# ML estimates for known or invented materials

Calculations on SrIr4In2Ge4 [I-42m] with ML-DFT (r2SCAN) yield an isochoric specific heat capacity (298 K) of 0.188 J/g·K.
Calculations on ordered Na0.125Li0.875Ti2O4 [C2, #5] with ML-r2SCAN+U and HSE06 yield a vibrational frequency with the highest IR intensity of 394 cm^-1.
Calculations on Pb2Ba2O5 [Pna2_1, #33] with ML-DFT (r2SCAN) yield an estimated derivative of the smallest direct gap with respect to ln V of -0.07 eV.
Calculations on CaNdTaO6 [P63] with ML-DFT (r2SCAN) yield a volume per atom of 13.7 Å³ per atom.
Calculations on VNbPrRbO7 [Imma, #74] with ML-r2SCAN shifted to the HSE06 gap yield a static refractive index n(0) of 2.12.
With ML-r2SCAN+rVV10, we obtain for IrNiTe4 [C2/m, #12] a cohesive energy of the solid of 4.03 eV atom⁻¹.
Calculations on NiWSiC [P4/nmm, #129] with ML-DFT (r2SCAN) yield a CIELAB lightness L* of 76.6.
With ML-r2SCAN and HSE06, we obtain for Zn2TeO5 [P21] an absolute value of the hydrostatic piezoelectric charge coefficient of 4.52 pC/N.